# Surrogate-model predictions for known or invented materials

## Co2 O4 Zr1 (Imma, #74)
ML-r²SCAN+U results
m_h*: 2.9 mₑ

## Al3 O7 Sr1 Y1 (Cmm2, #35)
ML-r2SCAN results
m_h*: 5 mₑ